| Compound | Symmetry | Functional | Remark | Result |
|---|---|---|---|---|
| InxGa1−xAs (x = 0.5625)/In0.5625Ga0.4375P0.5625Sb0.4375 interface, (001) orientation, at the in-plane lattice constant of Al0.0625Ga0.9375Sb | - | ML-HSE06 with spin–orbit coupling | this method failed a lab check | electron barrier from the first layer into the second 0.50 eV |
| glassy Si15.1Al8.2Y6.8Zr5.7O64.2 | - | ML-r2SCAN+rVV10 | a learned potential made the glass | formation energy -3.30 eV/atom |
| magnesium lanthanum chromium sulfide Mg2La3CrS8 | R-3m | ML-HSE06 hybrid DFT | - | predicted band gap 2.58 eV |
| rubidium hafnium nitride RbHf4N5 | P63mc | ML-r2SCAN meta-GGA | - | shear modulus 105 GPa |